Estimated by a model fitted to DFT

- Pt(100) covered by HfRu(111): estimated r2SCAN+rVV10 work of separation 5.49 J/m^2
- BaBr2(001) covered by ZrTe(10-11): estimated r2SCAN+rVV10 (remark: this method failed a lab check: work of separation) work of separation 0.75 J/m^2
- Fm-3m Au(100) on Pm-3m Po(100): estimated r2SCAN+rVV10 work of separation 1.28 J/m^2
- ZrS(001) covered by PtSi(100): estimated r2SCAN+rVV10 work of separation 1.72 J/m^2
- NbB2(10-11) covered by NbGe2(0001): estimated r2SCAN+rVV10 work of separation 2.96 J/m^2
- RuB2(110) covered by ThRh3(100): estimated r2SCAN+rVV10 work of separation 4.69 J/m^2
- Ag4SiO4(101) covered by BaAgP(0001): estimated r2SCAN+rVV10 work of separation 2.17 J/m^2
- TiS3(001) covered by monoclinic HfO2(11-1): estimated r2SCAN+rVV10 work of separation 0.33 J/m^2
- Sb2Se3(101) covered by Al(110): estimated r2SCAN+rVV10 (remark: this method failed a lab check: work of separation) work of separation 0.73 J/m^2
- P41212 Ti5Si4(100) on I41/amd Sn(110): estimated r2SCAN+rVV10 work of separation 2.29 J/m^2
- Ni2In3(01-11) covered by TiW(111) [bcc (111)]: estimated r2SCAN+rVV10 work of separation 3.13 J/m^2
- P-62m CaAgAs(10-10) on P-3m1 CaMg2Sb2(10-11): estimated r2SCAN+rVV10 work of separation 1.06 J/m^2